{"formula": "ScGa3/ZnO(000-1) stack", "xc": "ML-r2SCAN with HSE06 band edges", "remark": "this method failed a lab check", "electron barrier [eV]": -0.04}
{"formula": "AlHf4S8", "sg": "F-43m", "xc": "ML-DFT-r2SCAN", "energy of formation [eV per atom]": -1.67}
{"formula": "I4/mcm Hf2Si(001) on Pm-3m BaMoO3(100)", "xc": "ML-r2SCAN+rVV10", "remark": "this method failed a lab check", "work of separation [J/m²]": 3.79}
{"formula": "Zn6MoWN8", "sg": "Cm", "xc": "ML-G0W0 with spin-orbit coupling", "estimated band gap [eV]": 3.03}
{"formula": "Cs2Sb3As3Te", "sg": "P21/c", "xc": "ML-r2SCAN+rVV10", "bulk modulus [GPa]": 15.7}
{"formula": "Ta(110) deposited on Sc2Si2O7(111) (thortveitite structure)", "xc": "ML-r2SCAN+rVV10", "remark": "this method failed a lab check", "work of separation [J/m²]": 1.88}
{"formula": "Ir2Si/InGaP2(001) stack", "xc": "ML-DFT-r2SCAN", "interface energy [J/m²]": 0.73}
{"formula": "a-Al2O3 with a crystalline Ta3WN4 overlayer", "xc": "ML-DFT-r2SCAN", "remark": "a learned potential made the glass", "unrelaxed work of separation [J/m²]": 1.09}